Task: estimate the ML-r²SCAN+rVV10 result for a neutral missing S atom in bismuth sulfide (Bi2S3) (P-1) (at the S-rich extreme).
Answer: formation energy 1.4 eV